# Properties predicted by machine learning for materials that may not exist (not first-principles results)

We ran ML-r2SCAN+U+rVV10 on CrFeSi4GeO12 in Cc and found that its predicted band gap is 2.14 eV. When Cu₁₅CoFe₂Al₁₈O₃₉ in P-62m, no. 189 is calculated with ML-r2SCAN+U, the predicted band gap is 1.20 eV. When Ca2Ni3Zn in P63/mmc is calculated with ML-DFT (r2SCAN), the predicted band gap is 0.00 eV. We ran ML-r2SCAN+rVV10 on KGd₃O₂NI₃ in Fmmm, no. 69 and found that its predicted band gap is 2.30 eV. We ran ML-DFT (r2SCAN) on YbRhB₄ in Pbam, no. 55 and found that its predicted band gap is 0.00 eV. When Ba₃Ca₂LaZn₂ in P4/mmm, no. 123 is calculated with ML-DFT (r2SCAN), the predicted band gap is 0.00 eV. We ran ML-r2SCAN+rVV10 on TaOCl2 in C2/m and found that its predicted band gap is 1.19 eV. When Al₃NiGe₃ in C2/m, no. 12 is calculated with ML-DFT (r2SCAN), the predicted band gap is 0.00 eV.